# Values estimated by a neural network for possibly hypothetical materials

With ML-r2SCAN+rVV10 with HSE06 band edges, we obtain for Ti3C2Cl2/monolayer BiOCl (remark: this method failed a lab check) an electron Schottky barrier of -0.02 eV. Calculations on Al0.375Ga0.625N/ZnO on GaN(0001) with ML-HSE06+SOC (remark: this method failed a lab check) yield a VBO (Al0.375Ga0.625N relative to ZnO) of -0.34 eV. With ML-DFT-r2SCAN, we obtain for the tetragonal iron niobium oxide FeNbO4 (1110) surface in No. 119 a γ_surf of 0.79 J/m2. Calculations on LiMnPt2 in P4/mmm with ML-DFT-r2SCAN yield an E_f of -0.66 eV per atom.